Approximate values: calculated results with some random noise added.

The approximate HSE06 result for the migration barrier for 3D diffusion of interstitial nitrogen (Nᵢ) diffusion in zircon-type ZrSiO₄ (charge state -3) is 1.6 eV.
Note on As- or P-site Bi at the In₀.₅Ga₀.₅As-on-InP(001) interface (1.43×10¹⁴ per cm²): partitioning energy (bulk In₀.₅Ga₀.₅As minus bulk InP) with approximate HSE06 is -0.05 eV.
Here the E_rel (substitutional, Si atomic layer 2, main interface site = 0) for Te in place of Ge or Si at the interface of Si on Si0.75Ge0.25(001) (1.66×10¹⁴ per cm²) (remark: the alloy is an ordered stand-in) is given by approximate HSE06 as 0.01 eV.
We report the approximate r²SCAN shift in band alignment of In₀.₅Al₀.₅As with respect to InP for As- or P-site Bi at the In₀.₅Al₀.₅As-on-InP(001) interface (1.43×10¹⁴ per cm²) as about 0.0 eV.
We report the approximate r²SCAN E_seg (relative to bulk In₀.₅Ga₀.₅As) for Ga- or In-site Mn at the In₀.₅Ga₀.₅As-on-InP(001) interface (1.43×10¹⁴ per cm²) as 0.0 eV.
The E_seg (relative to bulk Al₀.₂₅Ga₀.₇₅As) obtained with approximate HSE06 for Al- or Ga-site Sc at the Al₀.₂₅Ga₀.₇₅As-on-GaAs(001) interface (1.56×10¹⁴ per cm²) is 0.0 eV.
Entry for Si0.28125Ge0.71875/Si on Si0.25Ge0.75(001): approximate HSE06 + spin-orbit coupling ΔEv (Si₀.₂₈₁₂₅Ge₀.₇₁₈₇₅ relative to Si) = 0.22 eV.
Approximate HSE06 (Ansatz, unrelaxed) predicts the segregation energy relative to the bulk for P for Si in the film (site 1, with 2 Ge and 2 Si as neighbours) at a contact of amorphous Ti0.50(Si,Ge)0.50 on Si0.5Ge0.5, sample 11 to be -1.07 eV.
With approximate HSE06, the partitioning energy (bulk In₀.₅Ga₀.₅P minus bulk GaAs) for Ga- or In-site Fe at the In₀.₅Ga₀.₅P-on-GaAs(001) interface (1.56×10¹⁴ per cm²) is -0.10 eV.
